# Approximate values from a learned model for known or invented materials (not first-principles results)

ML-r²SCANh gives trigonal Cs$_2$PdIrO$_6$ (#164) an energy of formation of -1.07 eV/atom.

ML-r²SCAN+rVV10 predicts that tetragonal Zr$_2$Co$_2$SnTe (#115) has a predicted band gap of 1.12 eV.

ML-r²SCAN+rVV10 predicts that cubic PtAl(111) on fcc Au(110) (remark: this method failed a lab check) has a work of separation of 3.07 J/m².

ML-HSE06+SOC predicts that the Al$_{0.9375}$Ga$_{0.0625}$As$_{0.0625}$Sb$_{0.9375}$–ZnTe heterointerface, strained to GaSb (001) (remark: this method failed a lab check) has an electron barrier from the first layer into the second of 0.07 eV.